compound & symmetry & method & CBM effective mass [m_e] \\
\hline
triclinic AgBi$_{3}$Cd$_{2}$O$_{10}$Rh$_{2}$ & P$\bar{1}$ & ML-r2SCAN & 0.98 \\
Si2P2S6 & R-3 & ML-r2SCAN+rVV10 & 0.80 \\
ZrSnSiO6 & Pna21 & ML-r2SCAN+rVV10 & 0.71 \\
orthorhombic AlCsLi$_{2}$S$_{3}$ & Pnma & ML-r2SCAN & 0.64 \\
monoclinic Ca$_{2}$O$_{6}$SbTl & P2$_{1}$/c & ML-r2SCAN+rVV10 & 0.42 \\
monoclinic MnRb$_{3}$S$_{7}$Sc & P2/m & ML-r2SCAN+rVV10 & 2.25 \\
hexagonal Br$_{6}$I$_{6}$Rb$_{4}$SeTe & P$\bar{6}$2m & ML-r2SCAN+rVV10 & 0.50 \\
monoclinic Ca$_{2}$Na$_{3}$S$_{6}$Th & C2/m & ML-r2SCAN & 1.64 \\
Mg2EuAl3O8 & P43212 & ML-r2SCAN & 29 \\
monoclinic Ca$_{2}$O$_{6}$TiV & P2$_{1}$/m & ML-r2SCAN+U & 1.16 \\
triclinic AsB$_{6}$Si & P$\bar{1}$ & ML-r2SCAN & 0.49 \\
Ra2ZrGe2O8 & P321 & ML-r2SCAN & 0.45 \\